# Surrogate-model predictions for known or invented materials

1L-BiOCl supported on ZrSiTe
functional: ML-r2SCAN+rVV10 with HSE06 band edges
remark: this method failed a lab check
n-type SBH: 0.2 eV

film of Pd5B2 on AlSb(001)
functional: ML-DFT (r2SCAN)
specific interfacial energy: 0.0 J/m2

Fr2GeS4 (space group C2/m), neutral Ge vacancy, Ge-rich
functional: ML-r2SCAN+rVV10
energy of formation: 2.6 eV

Cu3Au(111) on MoB2(01−12)
functional: ML-r2SCAN+rVV10
remark: this method failed a lab check
work of separation W_sep: 3.1 J/m2